Throughout this document, values are a machine-learned model's estimates of what the named functional would produce, not calculations or measurements. Some random noise has been added.

Applied to W on Ga's site next to interstitial Au in zinc-blende GaSb (F-43m), estimated HSE gives the complex binding energy (> 0 is attractive) for neutral defects as 0.8 eV.
As for the As_Si substitutional defect at the interface of La5Si3 (relaxed from COD 1531377) on SiGe(100) (remark: an idealized interface), the dopant segregation energy with estimated r²SCAN comes out at -1.6 eV.
The estimated r²SCAN+rVV10 value of the relaxed work of separation (cost per unit area of detaching the film, with the impurity on the more favourable face) for the interface between Pb(001) and Pd2Si(10-11) containing 4.7 C atoms per square nanometre (remark: this method has passed no lab check, and failed one on pairs that react) is 1.41 J/m^2.
For a system consisting of the W(110)-on-V-terminated V3Si(001) interface carrying an amount of H equivalent to 0.92 ML (remark: this method has passed no lab check, and failed one on pairs that react), the estimated r²SCAN+rVV10 work of separation after relaxation is 3.4 J/m^2.
Density functional theory with estimated r²SCAN+rVV10 puts the work of separation (relaxed separated slabs minus the joined interface, per unit area, with the impurity on its preferred side) for In(101) on Ta2O5(111) with Zr at 3.0 atoms per nm² trapped beneath the film (remark: this method failed a lab check: a work of adhesion's change between two substrates) at 1.2 J/m^2.
For a vacancy whose nearest neighbours include four Se in Si with Nb at an interstitial site attached, the estimated HSE sequential binding energy (energy with which the preformed neutral cluster holds one further neutral interstitial) is 0.7 eV.
The interfacial work of separation (both surfaces relaxed, impurity retained by the one that binds it more strongly) for the Al(111)/B-terminated TaB2(0001) interface with 5.2 atoms/nm² of Mg (remark: not checked against measurements), according to estimated r²SCAN, is 1.43 J/m^2.
For a Pd$_\text{Si}$-B$_\text{i}$ pair in Si, estimated HSE gives the pairing energy (neutral pair from neutral constituents, energy released on pairing) as 3.5 eV.
Our estimated r²SCAN estimate of the relaxed film-substrate work of separation for the Fe(110)/NiGe(011) interface with 4.7e14 atoms/cm² of C (remark: not checked against measurements) is 2.7 J/m^2.
[estimated r²SCAN] The segregation energy (final minus initial energy as the dopant leaves the semiconductor interior for the best interface site) for an interstitial N atom at the buried interface of NbAl3-covered Si(100) (remark: an idealized interface) is -1.6 eV.
Next is interstitial Fe next to interstitial O in α-Al2O3 (R-3c), where estimated HSE puts the binding energy for neutral defects (positive means attraction) at about 3.8 eV.
Checked the estimated HSE interstitial binding energy (relative to the existing neutral cluster and a distant neutral interstitial, positive if bound) for a cluster of one S substituted next to a vacancy in Ge with an extra H atom between lattice sites attached and got about 2.0 eV.
For a defect pair of lithium substituting for germanium and niobium substituting for silicon (Li$_{\mathrm{Ge}}$–Nb$_{\mathrm{Si}}$) in zinc-blende GeSi (an ordered alloy), estimated HSE gives the binding energy of the complex for neutral pair from neutral constituents (energy released on pairing) as 3.56 eV.
Estimated HSE | an added vanadium atom on top of the layer with substitutional C on the Se site as its nearest neighbour in 1L-MoSe2 | association energy (energy released on pairing, with all species neutral) | 2.0 eV
Entry for a substitutional Ru impurity adjacent to a substitutional Cd impurity in α-germanium: estimated HSE binding energy (positive if they attract) (between neutral defects) = about 0.1 eV.
In the estimated r²SCAN description of Se substituting for Si at the boundary between Si(111) and a film of LaCu2 (remark: an idealized interface), the segregation energy (best interface site versus semiconductor bulk, negative values favour pile-up) is -1.9 eV.
The relaxed work of separation (cost per unit area of detaching the film, with the impurity on the more favourable face) obtained with estimated r²SCAN+rVV10 for Cr(110) in contact with Si2N2O(010) across an interface containing P impurities at 7.0e14 cm⁻² (remark: this method failed its lab check) is 1.22 J/m^2.
